Estimates, from a fitted model

For each compound: ML-estimated static dielectric constant; ML-estimated forbidden gap [eV]; ML-estimated thermal conductivity [W/(cm K)]
Y₆LuFe₃O₁₅ = 15.5, 2.5, 0.0446
Sr₄Ni₂TeCl₄O₇ = 9.7, 2.9, 0.0160
PZn₂H₃O₆ = 7.6, 5.5, 0.0203
LaBiO₃ [No. 164] = 39.8, 2.7, 0.0133
Sr₅P₄O₁₅ = 11.5, 7.6, 0.0185
Mo₂CCl₈ = 4.89, 2.0, 0.0194
Ca₂Sm₅NbO₁₂ = 22.5, 4.2, 0.0132
K₂Ta₂V₆ZnO₂₂ = 13.8, 2.4, 0.0228
CaHf₀.₈Ti₀.₂O₃ = 40.6, 4.2, 0.0256
Ho₂Be₂EuO₆ = 14.7, 3.3, 0.0385
ClF = 3.65, 3.7, 0.0177
Lu₂TiGeO₇ = 18.9, 3.8, 0.0217
Ca₃ZnO₄ = 12.9, 5.1, 0.056
NaNbI₆ = 9.3, 1.1, 0.0064
Zn₂NBr₀.₇₉I₀.₂₁ = 9.3, 3.1, 0.0302
Ba2AlNbO6 [C2/m] = 22.0, 3.9, 0.0344